Predictions of a model fitted to DFT for real and hypothetical materials (not simulated directly)

[ML-r²SCAN, quasi-harmonic to first order] YHf2VO8 in I-42m: mean linear thermal expansion at 300 K by r2SCAN = 7 10⁻⁶/K
[ML-r²SCAN, quasi-harmonic to first order] hexagonal Th₃Ti₃V₄B₁₄ in P6/mmm: mean linear thermal expansion at 300 K by r2SCAN = 6 10⁻⁶/K
[ML-r2SCAN meta-GGA] monoclinic BaZn₃O₄ in P2/c: mean linear thermal expansion at 300 K = 9 ppm/K
[ML-r²SCAN+U] monoclinic MgMoO₃ in P2₁/c: mean linear thermal expansion at 300 K = 7 ppm/K
[ML-r²SCAN, quasi-harmonic to first order] monoclinic Ti₈Zn₆Ga₂O₂₃ in C2/m: mean linear thermal expansion at 300 K by r2SCAN = 6 10⁻⁶/K
[ML-r²SCAN, quasi-harmonic to first order] Cd4Re6O19 in P4nc: mean linear thermal expansion at 300 K by r2SCAN = 4 10⁻⁶/K
[ML-r²SCAN, quasi-harmonic to first order] monoclinic CaZnTi₂O₆ in C2/c: mean linear thermal expansion at 300 K by r2SCAN = 8 10⁻⁶/K
[ML-r²SCAN+rVV10, quasi-harmonic to first order] trigonal MgAg₂SnS₄ in P321: mean linear thermal expansion at 300 K by r2SCAN = 7 10⁻⁶/K
[ML-r²SCAN, quasi-harmonic to first order] MnB4 in I4/m: mean linear thermal expansion at 300 K by r2SCAN = 5 10⁻⁶/K
[ML-r2SCAN meta-GGA] Zr5Pt3 in P63/mcm: mean linear thermal expansion at 300 K = 9 ppm/K
[ML-r2SCAN meta-GGA] NaCl-type titanium monosulfide: mean linear thermal expansion at 300 K = 13 ppm/K
[ML-r²SCAN+rVV10, quasi-harmonic to first order] monoclinic Sn₃Bi₈PbS₁₆ in P2₁/m: mean linear thermal expansion at 300 K by r2SCAN = 14 10⁻⁶/K